Estimates, from a fitted model

Columns: ML-estimated atomic volume [Å³]; ML-estimated Young's modulus [GPa]
Ce3CoI3 34, 35
SrLi2Mg2Si2 21, 76
Mg(GaH4)2 13.7, 19
Ba2Ni0.6Zn0.4TeO6 13.8, 130
Ca5Gd8Zn4O21 13.3, 160
CuZn(SO4)2 11.4, 90
ZrCuAs2 17.4, 130
KTaSiO5 14.0, 150
In1.44Ga0.56AgS3.5 22, 55
NaC10 10.1, 180
GdBa2TaO6 15.3, 180
RbAl3N3O 12.5, 210
BaNd2Te4 36, 51
VNbH5NO6 10.4, 48
Cs2SrH4C5O3F3 15.0, 21
CsGaBr4 37, 13
BaMn9Si4 14.8, 170
PdH6C2SPCl 12.8, 19
K3HS2P2O11 14.6, 35
RbLa2Na3Te5 36, 32
SbH5C8N3OF2 12.0, 16
BaScCO3F2 13.3, 80
AgI4O12Sc 15.2, 52
K3Ag11Te16 29, 28
Ba0.95Sr0.05Sc2P4O14 13.7, 100
BaCeN2 (P21/c) 18.7, 110
RbH2S4I4N2Cl6 27, 13
CoSiH 9.0, 210
HoTlS2 26, 69
Na8SiSb4 29, 27
H8Mg2S2I3BrN4 18.0, 18
NaKF3 15.4, 29